Estimates for ideal, clean interfaces

Within surrogate r2SCAN+rVV10, YCu5(10-10) on a SiO2(001) (P4_12_12) substrate (remark: this method failed a lab check: work of separation) is found to have a work of separation of 2.7 J/m².

Pb(100) on a V(100) substrate was studied in surrogate r2SCAN+rVV10, where its work of separation equals 2.2 J/m².

Within surrogate r2SCAN+rVV10, TiSi2(010) (Cmcm) on a Cs2S3(010) substrate (remark: this method failed a lab check: work of separation) is found to have a work of separation of 1 J/m².

NbGa3(101) on a CrB(021) substrate was studied in surrogate r2SCAN+rVV10, where its work of separation equals 4.5 J/m².

Ag(111) on a B2O3(01−11) (trigonal boria type) substrate was studied in surrogate r2SCAN+rVV10 (remark: this method failed a lab check: a work of adhesion's change between two substrates), where its work of separation equals 0.3 J/m².

NaAlF4(010) on a LiTa3O8(110) substrate was studied in surrogate r2SCAN+rVV10, where its work of separation equals 0.2 J/m².

I4/mmm VNi3(101) on C2/m Y2Si2O7(110) was studied in surrogate r2SCAN+rVV10 (remark: this method failed a lab check: work of separation), where its work of separation equals 1.9 J/m².

P42/mnm TaO2(100) on Pm-3m LaMg(110) was studied in surrogate r2SCAN+rVV10, where its work of separation equals 1.7 J/m².

Within surrogate r2SCAN+rVV10, AlB2-type YSi2(10-11) on a ZrNi3(10-10) substrate is found to have a work of separation of 3.5 J/m².

Tl(0001) on a HfN(001) (rock salt type) substrate was studied in surrogate r2SCAN+rVV10 (remark: this method has passed no lab check, and failed one on pairs that react), where its work of separation equals 1.4 J/m².

Within surrogate r2SCAN+rVV10, NbIr3(111) on a Ta2O5(100) substrate (remark: this method failed a lab check: work of separation) is found to have a work of separation of 2.1 J/m².

CuAu(110) on a SrZnO2(101) substrate was studied in surrogate r2SCAN+rVV10 (remark: this method failed a lab check: work of separation), where its work of separation equals 1.2 J/m².

P-3m1 TiSe2(0001) on Cmcm BaPd(010) was studied in surrogate r2SCAN+rVV10, where its work of separation equals 1.2 J/m².

Within surrogate r2SCAN+rVV10, CuTe(001) on a NiAs(10-10) substrate is found to have a work of separation of 0.4 J/m².

Within surrogate r2SCAN+rVV10, P6/mmm HfB2(10-11) on Pa-3 RuTe2(111) (remark: this method failed a lab check: work of separation) is found to have a work of separation of 2 J/m².

As2S3(010) on a ZnGa2O4(110) substrate was studied in surrogate r2SCAN+rVV10, where its work of separation equals 0.7 J/m².

Within surrogate r2SCAN+rVV10, Im-3m Li(110) on Pm-3m TiIr3(100) is found to have a work of separation of 3.5 J/m².

Cmcm Pd3Te2(110) on Pnnm FeAs2(010) was studied in surrogate r2SCAN+rVV10 (remark: this method failed a lab check: work of separation), where its work of separation equals 1.6 J/m².

Within surrogate r2SCAN+rVV10, AgCd2GaS4(100) on a MgO(100) substrate is found to have a work of separation of 0.4 J/m².

Within surrogate r2SCAN+rVV10, CuAu(101) on a S-ended Ti2SC(0001) (211 MAX type) substrate (remark: this method has passed no lab check, and failed one on pairs that react) is found to have a work of separation of 1.5 J/m².

Within surrogate r2SCAN+rVV10, P-6m2 NbN(10-10) on P-421c Pd4Se(110) is found to have a work of separation of 2.2 J/m².

Within surrogate r2SCAN+rVV10, Pm-3m HoRh(110) on Fm-3m Ag(111) is found to have a work of separation of 2.2 J/m².

TaAs(103) on a NiAl(110) substrate was studied in surrogate r2SCAN+rVV10, where its work of separation equals 1.9 J/m².

Within surrogate r2SCAN+rVV10, Pt3Si(110) on a BaAg5(10-10) substrate is found to have a work of separation of 2.4 J/m².

Pm-3m TaIr3(110) on Fm-3m Rh(100) was studied in surrogate r2SCAN+rVV10, where its work of separation equals 5.7 J/m².

PdCoO2(0001) on a NaBr(110) substrate was studied in surrogate r2SCAN+rVV10 (remark: this method failed a lab check: work of separation), where its work of separation equals 1.1 J/m².

MoGe2(001) on a ZrIr3(110) substrate was studied in surrogate r2SCAN+rVV10, where its work of separation equals 4.7 J/m².

AsS2(100) on an As2Te3(100) substrate was studied in surrogate r2SCAN+rVV10, where its work of separation equals 0.3 J/m².

Mo(110) on a CuAlS2(110) substrate was studied in surrogate r2SCAN+rVV10 (remark: this method failed a lab check: work of separation), where its work of separation equals 2.2 J/m².

Within surrogate r2SCAN+rVV10, Tl(0001) on a NiGe(111) (MnP type) substrate (remark: this method has passed no lab check, and failed one on pairs that react) is found to have a work of separation of 1.2 J/m².

Within surrogate r2SCAN+rVV10, Sr(0001) on a Hf3Si2(100) substrate is found to have a work of separation of 1.7 J/m².

P6/mmm YSi2(11-20) on I-42d ZnSnAs2(110) was studied in surrogate r2SCAN+rVV10 (remark: this method failed a lab check: work of separation), where its work of separation equals 0.9 J/m².